Surrogate-model predictions for real and hypothetical materials (not simulated directly).

| crystal | functional | remark | mean coordination number |
|---|---|---|---|
| amorphous WIrCo (atomic ratio W:Ir:Co = 84:9:7) | ML-r2SCAN | a learned potential made the glass | 13 |